Machine-learning estimates, not calculations

IrSi(101) grown on CaGa$_{2}$As$_{2}$(10$\bar{1}$4) was studied in ML-predicted r2SCAN+rVV10 (remark: this method failed a lab check: work of separation), where its work of separation equals 1.54 J m-2.
Fd-3m ZrMo2(110) on P63/mcm Nb5N6(10-10) was studied in ML-predicted r2SCAN+rVV10, where its work of separation equals 4.16 J m-2.
Within ML-predicted r2SCAN+rVV10, RuAl(111) grown on hexagonal MoS$_{2}$(0001) (remark: this method failed a lab check: work of separation) is found to have a work of separation of 1.67 J m-2.
Within ML-predicted r2SCAN+rVV10, V$_{2}$C(111) grown on BaAg$_{5}$(10$\bar{1}$0) is found to have a work of separation of 2.36 J m-2.
GaSb(100) grown on PtO$_{2}$(110) was studied in ML-predicted r2SCAN+rVV10, where its work of separation equals 2.08 J m-2.
Within ML-predicted r2SCAN+rVV10, Pb(001) on Y2Si2O7(111) (thortveitite structure) (remark: this method failed a lab check: a work of adhesion's change between two substrates) is found to have a work of separation of 0.42 J m-2.
Fe(110) grown on BeSe(100) was studied in ML-predicted r2SCAN+rVV10 (remark: this method failed a lab check: work of separation), where its work of separation equals 1.5 J m-2.
Cu(110) grown on Ba$_{2}$PbO$_{4}$(001) was studied in ML-predicted r2SCAN+rVV10 (remark: this method failed a lab check: work of separation), where its work of separation equals 1.36 J m-2.
KLaO$_{2}$(0001) grown on BP(111)B was studied in ML-predicted r2SCAN+rVV10, where its work of separation equals 0.65 J m-2.
P21/c Ag2SiS3(10-1) on Pbam Ca2SnO4(010) was studied in ML-predicted r2SCAN+rVV10, where its work of separation equals 0.85 J m-2.
Al(110) grown on ZnWO$_{4}$(110) was studied in ML-predicted r2SCAN+rVV10 (remark: this method failed a lab check: work of separation), where its work of separation equals 1.73 J m-2.
Within ML-predicted r2SCAN+rVV10, LaZn(110) grown on HgCdTe$_{2}$(100) [zincblende (110)] (remark: this method failed a lab check: work of separation) is found to have a work of separation of 1.71 J m-2.
TaNi$_{3}$(001) grown on YSi(001) was studied in ML-predicted r2SCAN+rVV10, where its work of separation equals 3.31 J m-2.
Within ML-predicted r2SCAN+rVV10, PrCd(110) grown on BaTe$_{3}$(100) (remark: this method failed a lab check: work of separation) is found to have a work of separation of 1.82 J m-2.
P63/mcm Hf5Ge3(0001) on R-3m Ba2PCl(01-12) was studied in ML-predicted r2SCAN+rVV10 (remark: this method failed a lab check: work of separation), where its work of separation equals 1.21 J m-2.
Within ML-predicted r2SCAN+rVV10, Hf$_{3}$AlN(021) grown on Ca(110) is found to have a work of separation of 1.87 J m-2.